Surrogate-model predictions

surrogate HSE06 gives La on Sc's site next to Zr on Sc's site in C-type Sc2O3 (remark: shallow levels aren't counted) a +2/+1 thermodynamic level (from VBM) of 0.23 eV.